Estimates from a network trained on simulations for known or invented materials

BaAl$_{2}$O(BO$_{3}$)$_{2}$ (R32, no. 155), interstitial oxygen, in the growth environment that most promotes this defect
functional: ML-r²SCAN with HSE06 band edges
remark: further charges may be stable
formation energy with Fermi level in mid gap: 2.2 eV

Ba2ZnN2 (I4/mmm), C on N's site, in the growth that favours it most
functional: ML-r²SCAN with HSE06 band edges
remark: further charges may be stable
formation energy with Fermi level in mid gap: 3.3 eV